# Neural-network predictions for possibly hypothetical materials

[ML-r2SCAN] RbCu3Si3Ag3Te7As3 (P-1): direction-averaged phonon thermal conductivity of the isotopically pure crystal at 300 K from the Boltzmann transport equation with r2SCAN = 0.36 W m-1 K-1
[ML-r2SCAN] RbLi2Mg2F7 (I4/mmm, No. 139): formation energy = -3.47 eV/atom
[ML-r2SCAN+rVV10 with HSE06 band edges] Ta(110) on Mg-ended KMgF3(001) (cubic perovskite structure): electron barrier height = 3.54 eV
[ML-HSE06 + spin-orbit coupling] InGaAs (93.75% In)/In0.1875Al0.8125As0.3125Sb0.6875 heterojunction (substrate: InP(001)) (remark: this method failed a lab check): valence band discontinuity ΔE_v (positive if higher in In0.9375Ga0.0625As) = -0.22 eV
[ML-r2SCAN] ZrB3 (Pmma, No. 51): B_0 = 231 GPa
[ML-r2SCAN+rVV10] C17H12Cl2W2O2Tl (P-1): electron effective mass m* = 6.8 m₀
[ML-r2SCAN] K solute in Pd at 750 K: free energy of grain boundary segregation = -0.93 eV
[ML-r2SCAN] Ti12Ir3Si (P-42_1c, No. 114), (001) surface: surface formation energy = 2.23 J m-2